Surrogate-model predictions for materials that may not exist (not simulated directly)

According to ML-r²SCAN+rVV10 with HSE06 band edges, Ag (001) bonded to SrMoO<sub>4</sub> (112) has an electron barrier of 1.0 eV.
According to ML-r²SCAN+rVV10 with HSE06 band edges, Pb (111) bonded to BaO-terminated BaSnO<sub>3</sub> (001) has an electron barrier of -0.1 eV.
According to ML-r²SCAN+rVV10 with HSE06 band edges, Ga(010) on BaO-ended BaTiO3(001) (cubic perovskite structure) has an electron barrier of 1.3 eV.
According to ML-r²SCAN+rVV10 with HSE06 band edges, RuAl (110) bonded to PbWO<sub>4</sub> (101) has an electron barrier of 1.8 eV.
According to ML-r²SCAN+rVV10 with HSE06 band edges, Ca (001) bonded to Li<sub>2</sub>CO<sub>3</sub> (001) has an electron barrier of 1.4 eV.
At the ML-r²SCAN+rVV10 with HSE06 band edges level, Ni (001) bonded to ZnO (11−20) shows an electron barrier of 0.2 eV.
At the ML-r²SCAN+rVV10 with HSE06 band edges level, Ir (001) bonded to MgF<sub>2</sub> (101) shows an electron barrier of 4.0 eV.
According to ML-r²SCAN+rVV10 with HSE06 band edges, CuAu (101) bonded to AlF<sub>3</sub> (11−20) has an electron barrier of 1.9 eV.
At the ML-r²SCAN+rVV10 with HSE06 band edges level, Pt (111) bonded to LaGaO<sub>3</sub> (010) shows an electron barrier of 3.3 eV.
At the ML-r²SCAN+rVV10 with HSE06 band edges level, Cu(001) on BAs(110) (zinc blende structure) shows an electron barrier of 1.5 eV.
At the ML-r²SCAN+rVV10 with HSE06 band edges level, Fe(110) on Sr-ended SrZrO3(010) (orthorhombic perovskite structure) shows an electron barrier of 1.4 eV.
According to ML-r²SCAN+rVV10 with HSE06 band edges, W (110) bonded to diamond-structured C (111) has an electron barrier of 4.1 eV.
According to ML-r²SCAN+rVV10 with HSE06 band edges, W (110) bonded to K-terminated KMgF<sub>3</sub> (001) has an electron barrier of 5.6 eV.
According to ML-r²SCAN+rVV10 with HSE06 band edges, Pb (111) bonded to NaTaO<sub>3</sub> (010) has an electron barrier of 0.5 eV.
According to ML-r²SCAN+rVV10 with HSE06 band edges, Rh (001) bonded to BaO (110) has an electron barrier of 1.0 eV.
According to ML-r²SCAN+rVV10 with HSE06 band edges, Cu (111) bonded to CaCO<sub>3</sub> (10−14) has an electron barrier of 3.7 eV.
According to ML-r²SCAN+rVV10 with HSE06 band edges, Mo (110) bonded to polar orthorhombic hafnia-structured ZrO<sub>2</sub> (100) has an electron barrier of 1.4 eV.
At the ML-r²SCAN+rVV10 with HSE06 band edges level, V (110) bonded to Ti-terminated CaTiO<sub>3</sub> (010) shows an electron barrier of 0.2 eV.
According to ML-r²SCAN+rVV10 with HSE06 band edges, Cd (0001) bonded to LiF (001) has an electron barrier of 5.9 eV.
At the ML-r²SCAN+rVV10 with HSE06 band edges level, Nb (110) bonded to InTaO<sub>4</sub> (010) shows an electron barrier of 1.1 eV.
At the ML-r²SCAN+rVV10 with HSE06 band edges level, Ir (111) bonded to NaCl (110) shows an electron barrier of 3.2 eV.
At the ML-r²SCAN+rVV10 with HSE06 band edges level, Ni (001) bonded to LaPO<sub>4</sub> (010) shows an electron barrier of 3.6 eV.
According to ML-r²SCAN+rVV10 with HSE06 band edges, CoAl(110) on LiTaO3(10−10) (lithium niobate structure) has an electron barrier of 1.2 eV.
According to ML-r²SCAN+rVV10 with HSE06 band edges, Pt (111) bonded to MoO<sub>3</sub> (100) has an electron barrier of 0.4 eV.
According to ML-r²SCAN+rVV10 with HSE06 band edges, Al(111) on CeO2(110) (fluorite structure) has an electron barrier of 0.7 eV.
At the ML-r²SCAN+rVV10 with HSE06 band edges level, Ir (001) bonded to Si<sub>2</sub>N<sub>2</sub>O (110) shows an electron barrier of 4.4 eV.
According to ML-r²SCAN+rVV10 with HSE06 band edges, Ni (111) bonded to SnO (001) has an electron barrier of -0.2 eV.
According to ML-r²SCAN+rVV10 with HSE06 band edges, CuPd(110) on NaTaO3(010) (orthorhombic perovskite structure) has an electron barrier of 0.8 eV.
At the ML-r²SCAN+rVV10 with HSE06 band edges level, Ni (001) bonded to CdF<sub>2</sub> (110) shows an electron barrier of 0.5 eV.
At the ML-r²SCAN+rVV10 with HSE06 band edges level, Au (001) bonded to ZnF<sub>2</sub> (100) shows an electron barrier of 1.1 eV.
At the ML-r²SCAN+rVV10 with HSE06 band edges level, TiN (001) bonded to Y<sub>2</sub>Si<sub>2</sub>O<sub>7</sub> (111) shows an electron barrier of 1.6 eV.
According to ML-r²SCAN+rVV10 with HSE06 band edges, Cu<sub>3</sub>Au (111) bonded to α-silicon nitride-structured Si<sub>3</sub>N<sub>4</sub> (0001) has an electron barrier of 4.1 eV.